Pt2Co in R-3m, no. 166
functional: ML-DFT (r2SCAN)
rigidity modulus: 88 GPa